Crystal	Space group	System	Theory	Electron effective mass m* [m0]
KInSb4	Fdd2, no. 43	carriers: both	ML-HSE06 with spin-orbit coupling where it matters	0.214